Machine-learning estimates, not calculations

ZnO (zinc oxide), copper hopping between interstitial positions, 2+ charge state by surrogate r2SCAN => migration barrier 0.54 eV
Si (silicon), $\mathrm{Sb_{Si}}$-$\mathrm{Co_{i}}$ associate by ML-predicted HSE06 => binding energy (positive if they attract) (Sb_Si(+1) + Co_i(0) + e⁻ → Sb_Si–Co_i(0)) 0.06 eV
AlN (aluminum nitride), $\mathrm{Mg_{Al}}$-$\mathrm{Na_{i}}$ associate by ML-predicted HSE06 => binding energy (positive if they attract) (Mg_Al(0) + Na_i(+1) → Mg_Al–Na_i(+1)) 0.3 eV
Si2N2O (Cmc21), Pt migration by the interstitial mechanism, orthorhombic, charge +1 by estimated r2SCAN => migration barrier 0.8 eV
HfSiO4 (I41/amd), Fe on Hf's site next to Fe on Hf's site by surrogate HSE06 => binding energy (positive if they attract) (Fe_Hf(-1) + Fe_Hf(-1) → Fe_Hf–Fe_Hf(-2)) -0.1 eV
HfZrO4 (Pc), P on Hf's site next to interstitial O, an ordered alloy by ML-predicted HSE06 (remark: shallow levels aren't counted) => transition level below conduction band (+2/+1) 4.73 eV
3C-SiC (F-43m), B on C's site next to vanadium (V, which isn't a vacancy) on C's site by ML-predicted HSE06 => binding energy (positive if they attract) (between neutral defects) 1.92 eV
zinc-blende Si$_{0.5}$Ge$_{0.5}$, $\mathrm{Ga_{Ge}}$-$\mathrm{S_{Si}}$ associate, ordered alloy structure by estimated HSE06 (remark: shallow levels aren't counted) => transition level above valence band (+1/0) 0.82 eV
AlAs (aluminum arsenide), $\mathrm{Ag_{Al}}$-$\mathrm{Sn_{Al}}$ associate by ML-HSE06 => binding energy (positive if they attract) (between neutral defects) 1.95 eV
beta-gallium oxide (C2/m), $\mathrm{Si_{Ga}}$-$\mathrm{Cu_{i}}$ associate by ML-estimated HSE06 => binding energy (positive if they attract) (Fermi level at mid-gap) -0.27 eV
cubic diamond (carbon), $\mathrm{F_{C}}$-$\mathrm{Si_{C}}$ associate by ML-estimated HSE06 => binding energy (positive if they attract) (F_C(-2) + Si_C(0) → F_C–Si_C(-2)) 3.18 eV
anatase (titanium dioxide), $\mathrm{Sn_{Ti}}$-$\mathrm{Y_{Ti}}$ associate by estimated HSE06 => binding energy (positive if they attract) (Sn_Ti(0) + Y_Ti(+1) → Sn_Ti–Y_Ti(+1)) 0.04 eV
α-quartz GeO2 (P3121), Al on Ge's site next to Ta on Ge's site by estimated HSE06 (remark: shallow levels aren't counted) => transition level above valence band (+1/0) 0.83 eV
fluorite calcium fluoride, $\mathrm{P_{F}}$-$\mathrm{H_{i}}$ associate by ML-estimated HSE06 (remark: shallow levels aren't counted) => transition level above valence band (-1/-3) 8.28 eV
InGaZnO$_4$ (IGZO) (P2/m), $\mathrm{Sr_{In}}$-$\mathrm{O_{i}}$ associate, ordered alloy structure by ML-predicted HSE06 (remark: shallow levels aren't counted) => transition level above valence band (+2/+1) 0.09 eV
BN (boron nitride) (P6$_3$/mmc), copper hopping between interstitial positions, hexagonal, 1- charge state by ML-HSE06 => migration barrier 0.15 eV